Estimates, from a fitted model

# ML-estimated Debye θ [K]; ML-estimated volume per atom V₀ [Å³]; ML-estimated formation enthalpy [eV per atom]; ML-estimated thermal conductivity k [W/m·K]; ML-estimated highest phonon frequency [THz]
ZrAg3: 253 18.08 -0.10 46 5.61
La2Co: 151 28.2 -0.10 2.2 4.89
Pd0.99Rh0.01: 276 14.88 -0.01 68 6.46
W12MnSi3 [No. 47]: 352 14.83 -0.11 15 11.6
Se0.47Te0.53 [No. 152]: 157 29.5 -0.03 1.8 5.61
Co6W6N: 394 12.44 -0.08 4.9 14.6
GeIr0.324Rh0.756 [No. 198]: 319 14.58 -0.49 2.6 8.37
NbMo6: 437 15.80 -0.07 110 8.17
MnIn3RhO6: 367 12.50 -1.71 3.8 19.3
PbI0.16Br1.84 [No. 62]: 111 30.9 -0.92 0.38 4.56
NdSnAu2: 157 22.0 -0.72 19 4.18
Nb7Se4: 326 18.39 -0.64 6.5 8.24
Ce12Cd3Pt3Kr: 151 28.7 -0.63 0.8 5.82
Ag2MgCl4: 184 22.2 -1.30 0.50 8.66
MnAuSi: 263 15.90 -0.19 12 10.4
CaCo2Zn10: 345 15.22 -0.21 30 8.29